Values estimated by a neural network for real and hypothetical materials.

Compound & Symmetry & Functional & Product of resistivity and electron mean free path along the most favourable axis [×10⁻¹⁶ Ω m²] \\
\hline
Y2AgSn & P21/m & ML-r²SCAN & 22 \\
Cu4PdAl5 & P2/m & ML-r²SCAN & 11 \\
Rh2Ir3MnTa18 & P-6 & ML-r²SCAN & 14 \\
Hf3Fe2Pt & P-3m1 & ML-r²SCAN & 13 \\
Zn3Al4Au & R3m & ML-r2SCAN+rVV10 & 10 \\
Co5AlMgBaSi4 & Cmc2_1 & ML-r²SCAN & 20 \\
CaAu2GaAl & I-4m2 & ML-r²SCAN & 9 \\
AgGdGe & P-62m & ML-r²SCAN & 103 \\
Mo3Pd2Ge4 & P2_1/c & ML-r²SCAN & 21 \\
Pb2NiRhAs2 & Pmc2_1 & ML-r²SCAN & 18 \\
AuAl5Te & P4/mmm & ML-r²SCAN & 12 \\
Ga3Rh7 & C2/m & ML-r²SCAN & 11 \\
Ni2YGe3 & Pmmm & ML-r²SCAN & 12 \\
Ru3GaY2La & C2/m & ML-r²SCAN & 19 \\
Pd6NiP4 & P-6m2 & ML-r²SCAN & 13 \\
Mn4SbS8 & P6_3/mmc & ML-r²SCAN & 40 \\
ScAlCu4 & P-6m2 & ML-r²SCAN & 8 \\
Ir5C4 & P63/mmc & ML-r²SCAN & 11 \\
VGa4Ir18W & Pc & ML-r²SCAN & 12 \\
In2CuSe4 & P4_2 & ML-r²SCAN & 27 \\
ZnNi3Ba2Ge4 & P-4m2 & ML-r²SCAN & 11 \\
YPd & Pnma & ML-r²SCAN & 14 \\
Au15Sn3In12Mn4Ca6 & Cmc2_1 & ML-r²SCAN & 19 \\
AgCa7P4 & Cm & ML-r²SCAN & 63 \\
PtNi3La2Si4 & P-4m2 & ML-r²SCAN & 10 \\
CoScP & Pnma & ML-r²SCAN & 31 \\
Ti2BGa3 & P6_3/mmc & ML-r²SCAN & 18 \\
PbGa2Ni2Ca & P4/mmm & ML-r²SCAN & 11 \\
TaMn4Co10Si5 & R-3m & ML-r²SCAN & 21 \\
In5Al2Bi5 & C2/m & ML-r2SCAN+rVV10 & 15 \\
PdRh2V2 & P4/mbm & ML-r²SCAN & 12 \\
AuNb3Fe3 & P-1 & ML-r²SCAN & 17 \\